Rough figures, taken from calculations and perturbed at random

1. HfZrO4 (Pc), Ga on Hf's site next to Mg on Hf's site, an ordered alloy: approximate DFT-HSE06 (remark: the host may rearrange around Ga_Hf–Mg_Hf(+1); the host may rearrange around Mg_Hf(+1); a lower state of Mg_Hf(+1) may be missing) binding energy Eb (Ga_{Hf}⁰ + Mg_{Hf}⁺ -> (Ga_{Hf}–Mg_{Hf})⁺, isolated defects minus complex) 1.06 eV
2. A-lanthanum oxide, Sr replacing La neighboring an interstitial H atom: approximate DFT-HSE06 (remark: the host may rearrange around Sr_La–H_i(+1)) transition level ε(+/0) measured from the VBM 0.77 eV
3. GaSb (F-43m), W migration by the interstitial mechanism, zinc-blende, charge 0: approximate DFT-r2SCAN (remark: At the highest saddle the closed shell isn't the lowest electronic state; If the spin changes on the way, to 2 unpaired electrons, the barrier in r2SCAN in the smaller cell could be as low as 1.24 eV; In r2SCAN, in the smaller cell, this record's own spin lies at only 1.50 eV at the highest saddle of the path with 2 unpaired electrons; If the spin changes on the way, to 4 unpaired electrons, the barrier in HSE06 could be as low as 1.10 eV) migration barrier for 3D diffusion 1.44 eV
4. quartz (silica) (#154), Al replacing Si: approximate DFT-HSE06 transition level ε(0/−) measured from the VBM 1.51 eV
5. ZrO2 (P21/c), In migration by the interstitial mechanism, monoclinic, charge +3: approximate DFT-r2SCAN barrier to migration along the (-1 0 2) plane 2.2 eV
6. monoclinic HfO2 (P21/c), C on O's site next to W on Hf's site: approximate DFT-HSE06 (remark: the host may rearrange around C_O–W_Hf(+8); C_O–W_Hf(+8) may not be converged; the host may rearrange around C_O–W_Hf(+7); C_O–W_Hf(+7) may not be converged; C_O–W_Hf can rearrange into a lower defect) transition level ε(8+/7+) measured from the VBM 1.04 eV
7. 4H-silicon carbide, Mg replacing Si neighboring Mg replacing Si: approximate DFT-HSE06 (remark: Mg_Si–Mg_Si can rearrange into a lower defect) binding energy Eb (Mg_{Si}⁰ + Mg_{Si}⁰ -> (Mg_{Si}–Mg_{Si})⁰, isolated defects minus complex) 0.22 eV
8. wurtzite ZnO (P63mc), Na on Zn's site next to a vacancy of Zn: approximate DFT-HSE06 (remark: the host may rearrange around Na_Zn–v_Zn(0)) transition level ε(0/2−) measured from the VBM 1.7 eV
9. zircon-type hafnium silicate, P replacing Si neighboring P replacing Si: approximate DFT-HSE06 transition level ε(0/2−) measured from the VBM 6.25 eV
10. cassiterite (tin dioxide), In replacing Sn neighboring N replacing O: approximate DFT-HSE06 (remark: N_O(+4) may not be converged; the host may rearrange around N_O(+4)) binding energy Eb (In_{Sn}⁻ + N_{O}⁴⁺ -> (In_{Sn}–N_{O})³⁺, isolated defects minus complex) 2.85 eV
11. silicon-I, substitutional Ga neighboring substitutional Sb: approximate DFT-HSE06 binding energy Eb (Ga_{Si}⁻ + Sb_{Si}⁺ -> (Ga_{Si}–Sb_{Si})⁰, isolated defects minus complex) 0.66 eV
12. scandium oxide (#206), interstitial Sn diffusion, bixbyite, q=+4: approximate DFT-r2SCAN migration barrier for 3D diffusion 2.36 eV
13. w-aluminum nitride, Ge replacing Al neighboring the N vacancy: approximate DFT-HSE06 (remark: a lower state of Ge_Al–v_N(-3) may be missing) transition level ε(2−/3−) measured from the VBM 4.82 eV
14. CaF2 (Fm-3m), La on Ca's site next to interstitial H: approximate DFT-HSE06 binding energy Eb (La_{Ca}⁺ + Hᵢ⁻ -> (La_{Ca}–Hᵢ)⁰, isolated defects minus complex) 0.88 eV
15. alumina (#167), interstitial Mn diffusion, corundum, q=+1: approximate DFT-r2SCAN (remark: At the highest saddle the closed shell isn't the lowest electronic state; If the spin changes on the way, to 4 unpaired electrons, the barrier in r2SCAN could be as low as 2.69 eV; If the spin changes on the way, to 4 unpaired electrons, the barrier in HSE06 could be as low as 2.47 eV; If the spin changes on the way, to 2 unpaired electrons, the barrier in r2SCAN in the smaller cell could be as low as 3.43 eV) barrier to migration along the (0 0 1) plane 4.37 eV
16. hexagonal gallium nitride, Ge replacing Ga neighboring the N vacancy: approximate DFT-HSE06 binding energy Eb (neutral defects, isolated defects minus complex) 0.98 eV
17. InGaZnO4 (P2/m), Na migration by the interstitial mechanism, ordered crystalline, charge +1: approximate DFT-HSE06 energy barrier for migration along [0 1 0] 1.09 eV
18. zinc telluride (#216), interstitial P diffusion, zinc-blende, q=-1: approximate DFT-r2SCAN (remark: The final single points moved r2SCAN's barrier by -0.15 eV, so it depends on the k-points, or on which electronic state a run finds) migration energy along at least the [1 0 -1] direction 0.4 eV
19. beta-gallium oxide, Al replacing Ga neighboring Be replacing Ga: approximate DFT-HSE06 binding energy Eb (Al_{Ga}⁰ + Be_{Ga}⁰ -> (Al_{Ga}–Be_{Ga})⁰, isolated defects minus complex) 0 eV
20. cubic Y2O3 (Ia-3), vacancy of Y next to interstitial H: approximate DFT-HSE06 (remark: the host may rearrange around v_Y–H_i(+2); the host may rearrange around v_Y(+2); a lower state of v_Y(+2) may be missing) binding energy Eb (Fermi level at the host's own trapped hole's level, isolated defects minus complex) 0.22 eV
21. zinc-blende gallium arsenide (#216), C replacing As neighboring In replacing Ga: approximate DFT-HSE06 binding energy Eb (neutral defects, isolated defects minus complex) 0.01 eV
22. copper (#225), vacancy-mediated Ag diffusion on the Cu sublattice, fcc: approximate DFT-r2SCAN migration barrier for 3D diffusion 0.99 eV
23. zinc-blende Si₀.₅Ge₀.₅, Ga replacing Si neighboring an interstitial F atom, ordered alloy structure: approximate DFT-HSE06 (remark: Ga_Si–F_i(0) can rearrange into a lower defect; Ga_Si–F_i can rearrange into a lower defect) transition level ε(0/2−) measured from the VBM 1.23 eV
24. diamond-cubic germanium, substitutional Bi neighboring substitutional S: approximate DFT-HSE06 binding energy Eb (Bi_{Ge}⁺ + S_{Ge}⁰ + 2 e⁻ -> (Bi_{Ge}–S_{Ge})⁻, isolated defects minus complex) 1.39 eV